Estimates, from a fitted model

# ML-estimated band gap [eV]; ML-estimated atomic volume Ω [Å³]; ML-estimated Debye characteristic temperature [K]; ML-estimated bulk modulus B [GPa]; ML-estimated thermal conductivity [W/mK]
NdPdO$_{3}$ 0.83 12.52 380 164 8.6
Cu2ZnSn0.14Ge0.86S4 2.02 18.93 340 82 3.20
Ca$_{4}$Fe$_{2}$H$_{22}$CO$_{20}$ 3.44 8.87 440 49.0 1.69
Ba$_{3}$Ho$_{2}$(AsSe$_{4}$)$_{4}$ 1.57 28.3 180 28.4 0.63
Ba$_{2}$CdFe$_{6}$O$_{12}$ 2.34 14.18 370 96 2.99
RbBiTe2 0.58 38.0 160 27.6 0.68
K$_{2}$Ga(BrO$_{3}$)$_{5}$ 4.83 16.03 240 21.5 1.19
RbV(AgTe$_{2}$)$_{2}$ 0.69 32.6 120 16.3 0.52
Be$_{4}$V$_{6}$Se$_{19}$ 0.66 21.0 210 32.9 2.53
MgLa2BeS5 2.97 20.5 330 72 1.41
In$_{2}$Bi$_{4}$Pb$_{4}$S$_{12.8}$Se$_{0.2}$ 1.04 24.9 200 45.2 0.59
Ba0.96Eu0.04Fe2As2 0.29 20.5 290 67 2.38
GdCu$_{3}$O$_{3}$ 2.33 13.17 290 102 1.47
Ca$_{0.94}$Sr$_{0.06}$Zn$_{2}$N$_{2}$ 1.89 12.55 530 128 6.7
Y$_{0.8}$Dy$_{0.2}$OF 6.79 13.30 450 135 3.43
CsZnSbSe3 1.86 31.4 150 18.3 0.56